compound; space group; method; vibrational contribution to the free energy at 100 K [meV per atom]
FeMgPo2; #166; ML-r²SCAN+rVV10; 11.0
K3MoO(SeH)Se3; #31; ML-r²SCAN+rVV10; 42.5
BaAc2O4; #63; ML-DFT-r2SCAN; 34.0
Na3GaH6; #14; ML-DFT-r2SCAN; 115.7
Ba10(VO4)6S; #147; ML-DFT-r2SCAN; 55.4
SrPbSe2; #26; ML-DFT-r2SCAN; 9.2
Co2AlSi2; P-3m1; ML-DFT-r2SCAN; 52.1
GaAl(LaO3)2; R-3; ML-DFT-r2SCAN; 62.4
MgSiSbP; #9; ML-DFT-r2SCAN; 40.4
Hf6MgTiBe3N5; Amm2; ML-DFT-r2SCAN; 62.9
LiCr(PO4)(OH); #2; ML-r²SCAN+U; 115.5
KBO2; #167; ML-DFT-r2SCAN; 91.8